Machine-learning estimates, not calculations

In2O3, diffusing Lu interstitials carrying total charge +3, bixbyite | ML-r2SCAN | rate-limiting migration barrier 1.89 eV
bixbyite Y2O3, Si atom occupying an Y site beside Se substituting for O | ML-estimated HSE06 (remark: shallow levels aren't counted) | -1/-2 ionization level above the VBM 5.42 eV
diamond cubic Si (space group Fd-3m), nearest-neighbor pair of a Na atom at an interstitial site and a P_Si substitution | ML-HSE06 | defect-pair binding energy for P_Si(+1) + Na_i(+1) + 2 e⁻ → P_Si–Na_i(0) 0.07 eV
HfO2 (space group Pca21), vacancy-mediated P diffusion, polar orthorhombic, on O's site, paired with a vacancy of O, charge -1 | surrogate r2SCAN | migration enthalpy 2.89 eV
2H-WSe2, nearest-neighbor pair of a sulfur atom occupying a selenium site and a rhenium atom occupying a tungsten site | surrogate HSE06 | complex binding energy, Re_W(-1) + S_Se(0) → Re_W–S_Se(-1) -0.03 eV
orthorhombic Si2N2O, Fe_Si-O_N complex | ML-estimated HSE06 | binding energy (Fermi level at the valence band's top) 0.64 eV
Hf0.5Zr0.5O2 in hafnia's polar orthorhombic form, with Hf and Zr in alternate (001) planes, Sr_Hf substitutional defect and a single Be atom replacing Hf side by side | ML-HSE06 | Fermi-level-dependent binding energy at the conduction band's bottom -0.04 eV
GaP (space group F-43m), Ge on interstitial sites, q = +4, zinc-blende | ML-predicted r2SCAN | migration energy 1.93 eV
MgO (space group Fm-3m), nearest-neighbor pair of a magnesium vacancy and germanium at a magnesium site | surrogate HSE06 (remark: shallow levels aren't counted) | ε(0/-2) − E_V 5.09 eV
bulk 2H-MoS2, Y on Mo's site next to a vacancy of S | surrogate HSE06 (remark: shallow levels aren't counted) | location of ε(-1/-2) above the valence band edge 0.52 eV
cubic BN, complex of Cl occupying one N site and a single Nb atom replacing B at nearest-neighbour separation | estimated HSE06 (remark: shallow levels aren't counted) | transition level above valence band (0/-1) 5.32 eV
β-Ga2O3 (space group C2/m), Fe on the Ga site next to a P atom occupying an O site | ML-estimated HSE06 (remark: shallow levels aren't counted) | E_C − ε(0/-1) 1.35 eV